# Properties predicted by machine learning for materials that may not exist

1. non-crystalline Sb64Se21Ge15: ML-r2SCAN+D3 (remark: a learned potential made the glass) estimated band gap excluding tail states 1.02 eV
2. non-crystalline Te41As36Sb23: ML-r2SCAN+D3 (remark: a learned potential made the glass) estimated band gap excluding tail states 0.99 eV
3. non-crystalline SiO2-Al2O3-SrO (molar ratio 78.2:11.7:10.1): ML-DFT-r2SCAN (remark: a learned potential made the glass) estimated band gap (tail states included) 4.61 eV
4. non-crystalline Si0.48Al0.39Sr0.13O1.53N0.1: ML-DFT-r2SCAN (remark: a learned potential made the glass) estimated band gap (tail states included) 3.90 eV
5. non-crystalline SiO2-Al2O3-La2O3 (molar ratio 70.1:21.4:8.4): ML-DFT-r2SCAN (remark: a learned potential made the glass) estimated band gap (tail states included) 4.31 eV
6. non-crystalline Te82S18: ML-DFT-HSE06 (remark: a learned potential made the glass) estimated band gap excluding tail states 1.18 eV
7. amorphous Ge93Ta7 oxynitride with 14% N: ML-DFT-r2SCAN (remark: a learned potential made the glass) estimated band gap (tail states included) 2.89 eV
8. non-crystalline Se80Si12Ge8: ML-r2SCAN+D3 (remark: a learned potential made the glass) estimated band gap excluding tail states 1.84 eV
9. amorphous Sb85Y15 oxide: ML-DFT-r2SCAN (remark: a learned potential made the glass) estimated band gap (tail states included) 2.57 eV
10. non-crystalline Si35Se31Te20As8Sb6: ML-r2SCAN+D3 (remark: a learned potential made the glass) estimated band gap excluding tail states 1.63 eV
11. non-crystalline La0.59Si0.41O0.91N0.53: ML-DFT-r2SCAN (remark: a learned potential made the glass) estimated band gap (tail states included) 2.95 eV
12. non-crystalline Te73As11Sb8S8: ML-DFT-HSE06 (remark: a learned potential made the glass) estimated band gap excluding tail states 1.21 eV
13. amorphous Si77Al18Sr5 oxide: ML-DFT-HSE06 (remark: a learned potential made the glass) estimated band gap (tail states included) 5.86 eV
14. non-crystalline Te61Ge30As9: ML-r2SCAN+D3 (remark: a learned potential made the glass) estimated band gap excluding tail states 0.94 eV
15. non-crystalline Si0.82Sr0.18O1.56N0.17: ML-DFT-HSE06 (remark: a learned potential made the glass) estimated band gap (tail states included) 4.73 eV
16. amorphous Al60La26Ge14 oxide: ML-DFT-HSE06 (remark: a learned potential made the glass) estimated band gap (tail states included) 5.22 eV
17. non-crystalline Si67As33: ML-r2SCAN+D3 (remark: a learned potential made the glass) estimated band gap excluding tail states 1.69 eV
18. non-crystalline S59As30Ga11: ML-DFT-HSE06 (remark: a learned potential made the glass) estimated band gap excluding tail states 2.42 eV
19. amorphous Ga16Te37Se47: ML-r2SCAN+D3 (remark: a learned potential made the glass) estimated band gap excluding tail states 1.07 eV
20. non-crystalline Mg0.59Ge0.36Ti0.05O1.21N0.13: ML-DFT-r2SCAN (remark: a learned potential made the glass) estimated band gap (tail states included) 3.06 eV
21. amorphous As45Ga6Se24S25: ML-r2SCAN+D3 (remark: a learned potential made the glass) estimated band gap excluding tail states 1.64 eV
22. amorphous Si78Ta18Ti4 oxynitride with 35% N: ML-DFT-r2SCAN (remark: a learned potential made the glass) estimated band gap (tail states included) 2.23 eV
23. non-crystalline Al2O3-Y2O3-SiO2-Sc2O3 (molar ratio 32.2:24.6:30.5:12.7): ML-DFT-HSE06 (remark: a learned potential made the glass) estimated band gap (tail states included) 5.49 eV
24. non-crystalline S83Ge10Sb7: ML-r2SCAN+D3 (remark: a learned potential made the glass) estimated band gap excluding tail states 2.13 eV
25. non-crystalline La2O3-Ta2O5-MgO (molar ratio 59.1:14.8:26.1): ML-DFT-HSE06 (remark: a learned potential made the glass) estimated band gap (tail states included) 4.90 eV
26. non-crystalline SiO2-Al2O3-TiO2 (molar ratio 66.3:20.5:13.3): ML-DFT-r2SCAN (remark: a learned potential made the glass) estimated band gap (tail states included) 3.14 eV
27. non-crystalline Ge52S29Te10Se9: ML-DFT-HSE06 (remark: a learned potential made the glass) estimated band gap excluding tail states 1.71 eV
28. non-crystalline Se42Si25Te19Ge14: ML-DFT-HSE06 (remark: a learned potential made the glass) estimated band gap excluding tail states 2.13 eV
29. amorphous Si44Y43Sr13 oxynitride with 30% N: ML-DFT-HSE06 (remark: a learned potential made the glass) estimated band gap (tail states included) 4.16 eV
30. amorphous Ge16Sb24Te37S23: ML-r2SCAN+D3 (remark: a learned potential made the glass) estimated band gap excluding tail states 1.24 eV
31. non-crystalline Si0.5Sc0.5O0.95N0.53: ML-DFT-HSE06 (remark: a learned potential made the glass) estimated band gap (tail states included) 4.13 eV
32. non-crystalline Te76Ga13As11: ML-r2SCAN+D3 (remark: a learned potential made the glass) estimated band gap excluding tail states 0.92 eV